Crystal, Space group, Functional, Static dielectric constant
RbTcF8, P4/nmm, ML-r2SCAN and HSE06, 5.83
Er2W3O12, No. 230, ML-PBE0, 6.35
ZnP2O6, No. 12, ML-DFT-r2SCAN, 8.5
SmHfF7, No. 4, ML-DFT-r2SCAN, 6.9
CaZnF4, No. 14, ML-r2SCAN and HSE06, 8.5
MnSn2TaO8, No. 65, ML-r2SCAN+U and HSE06, 20.1
MoO2(HPO4)·H2O, No. 11, ML-DFT-r2SCAN, 6.6
KCrOsCl4O4, C2/m, ML-DFT-r2SCAN, 11.1
RaInGaF8, P-6, ML-r2SCAN and HSE06, 8.1
RbSrSb, P4/nmm, ML-HSEsol, 10.4
RbTbO2, I41/amd, ML-DFT-r2SCAN, 16.2
BaGa2SnS6, No. 1, ML-r2SCANh, 13.2
Nb2I5Br, No. 59, ML-r2SCAN and r2SCAN+rVV10, 7.9
LiVF6, No. 148, ML-DFT-r2SCAN, 7.4
Cd2V2O7, No. 15, ML-DFT-r2SCAN, 10.0
Mg2SiS4, No. 62, ML-r2SCAN and r2SCAN+rVV10, 8.6